Machine-learning estimates, not calculations

- ScAl3 (100)/hexagonal NbN (10-10): surrogate r2SCAN+rVV10 work of separation 3.26 J/m²
- PtAl (110)/NbC (100): surrogate r2SCAN+rVV10 work of separation 2.08 J/m²
- Tl (0001) deposited on Sn-ended CaSnO3 (010) (orthorhombic perovskite type): surrogate r2SCAN+rVV10 (remark: this method failed a lab check: a work of adhesion's change between two substrates) work of separation 0.91 J/m²
- PtCoO2 (0001)/Rb2S3 (110): surrogate r2SCAN+rVV10 (remark: this method failed a lab check: work of separation) work of separation 1.9 J/m²
- Ce (111) deposited on N-ended Ti3AlN (001) (antiperovskite type): surrogate r2SCAN+rVV10 (remark: this method has passed no lab check, and failed one on pairs that react) work of separation 2.48 J/m²
- Th (111)/Nb2Se (100): surrogate r2SCAN+rVV10 work of separation 2.31 J/m²
- Sb (0001) deposited on SiC (11−20) (4H structure): surrogate r2SCAN+rVV10 (remark: this method failed its lab check) work of separation 0.88 J/m²
- CrB4 (101)/Pd7Se2 (001): surrogate r2SCAN+rVV10 work of separation 2.81 J/m²
- Hf3Ge2 (110)/NaLuS2 (0001): surrogate r2SCAN+rVV10 (remark: this method failed a lab check: work of separation) work of separation 0.82 J/m²
- PaIr3 (111)/ZnSnF6 (01-12): surrogate r2SCAN+rVV10 (remark: this method failed a lab check: work of separation) work of separation 1.09 J/m²
- Pnma Sb2S3(100) on P63mc PbI2(0001) [4H polytype]: surrogate r2SCAN+rVV10 work of separation 0.16 J/m²
- Pd20Te7 (11-20)/Cr3C2 (001): surrogate r2SCAN+rVV10 work of separation 3.18 J/m²